At the ML-r2SCAN level, monoclinic Nb9Te2S3 (P21/m) shows a shear modulus of 50 GPa.
According to ML-r2SCAN, a-In0.85Ga0.08W0.07O1.6 (remark: a learned potential made the glass) has a static dielectric constant of 17.
At the ML model of the study of a defect (r²SCAN+rVV10, against HSE06's band edges) level, Be on Al's site in TlAlS2 (C2/c) (remark: further charges may be stable) shows a defect's formation energy in mid-gap, under the growth that favours it of 0.1 eV.
According to ML-r²SCAN+rVV10 with HSE06 band edges, Fe(110) on SnO2(101) (rutile structure) has an electron barrier of -0.2 eV.
At the ML-r²SCAN+rVV10 level, the (0001) surface of CaB2N6 (P6/mmm) shows a surface energy of 0.3 J/m2.
According to ML-r²SCAN+rVV10, amorphous Ta46Ti30Pb24 oxide (remark: a learned potential made the glass) has a formation energy of -2.9 eV/atom.
At the ML-r2SCAN level, crystalline Ta3TiN4/a-Al2O3, with 4.5 O/nm² at the interface (remark: a learned potential made the glass; this method failed a lab check) shows an effective work function of 4.9 eV.
At the ML-r²SCAN+rVV10 with HSE06 band edges level, ML palladium diselenide supported on palladium (110) (remark: this method failed a lab check) shows an electron barrier of 1.1 eV.